Estimates from a network trained on simulations for known or invented materials (not calculations)

When monoclinic magnesium phosphide (MgP4) (P21/c) is calculated with ML-DFT (r2SCAN), the high-frequency dielectric constant is 9. When orthorhombic Y2ScTe4Au3Se2 (P212121) is calculated with ML-hybrid DFT (HSE06), the estimated electronic band gap is 1.4 eV. When the Zr5Si3–c-BN(001) interface is calculated with ML-r2SCAN with HSE06 band edges (remark: this method failed a lab check), the Schottky barrier to the conduction band is 3.1 eV. When NaTaAl2WN6 (P-1) is calculated with ML-DFT (r2SCAN), the high-frequency dielectric constant is 5.4. We ran ML-DFT (r2SCAN) on tetragonal intermetallic TiPt4Ga3 (P4/mmm) and found that its shear elastic modulus is 54 GPa. We ran ML-r2SCAN+rVV10 on amorphous La47Nb37Lu16 oxide (remark: a learned potential made the glass) and found that its E-modulus is 83 GPa. We ran ML-r2SCAN+U on orthorhombic chromium vanadium oxide (CrVO3) (Ibca) (at 300 K) and found that its lattice thermal conductivity κ_pure of isotopically pure material is 26 W/m·K. When hexagonal cobalt(10-11) on a cubic gallium arsenide (100) substrate is calculated with ML-r2SCAN+rVV10 (remark: this method failed a lab check), the work of separation W_sep is 2.7 J/m².